a film of TlErS2(0001) (R-3m) on CuInSe2(110) (I-42d) was studied in ML-r2SCAN+rVV10 with HSE06 band edges (remark: 4f levels left out), where its valence band discontinuity ΔEv (positive if higher in TlErS2) equals 0.68 eV.

Within ML-r2SCAN+rVV10 with HSE06 band edges, a film of GeS(001) (Pnma) on ZrGeO4(001) (I41/a) is found to have a valence band discontinuity ΔEv (positive if higher in GeS) of 3.57 eV.

Within ML-r2SCAN+rVV10 with HSE06 band edges, a film of CuAlTe2(001) (I-42d) on K2O(111) (Fm-3m) is found to have a valence band discontinuity ΔEv (positive if higher in CuAlTe2) of -0.54 eV.

a film of CdSnAs2(101) (I-42d) on La2TiO5(100) (Pnma), fit 2 was studied in ML-r2SCAN+rVV10 with HSE06 band edges, where its valence band discontinuity ΔEv (positive if higher in CdSnAs2) equals 2.80 eV.

P42/mnm FeGa3(111) on P4mm BaTiO3(100), fit 2 was studied in ML-r2SCAN+rVV10 with HSE06 band edges, where its valence band discontinuity ΔEv (positive if higher in FeGa3) equals 2.61 eV.

Within ML-r2SCAN+rVV10 with HSE06 band edges, Pm-3m RbMnF3(100) on Fm-3m CaS(100) is found to have a valence band discontinuity ΔEv (positive if higher in RbMnF3) of -1.63 eV.

Within ML-r2SCAN+rVV10 with HSE06 band edges, a film of NiO(100) (Fm-3m) on Bi2MgO6(110) (P42/mnm) is found to have a valence band discontinuity ΔEv (positive if higher in NiO) of 0.47 eV.

Within ML-r2SCAN+rVV10 with HSE06 band edges, a film of InS(010) (Pnnm) on SnO2(100) (P42/mnm) is found to have a valence band discontinuity ΔEv (positive if higher in InS) of 2.53 eV.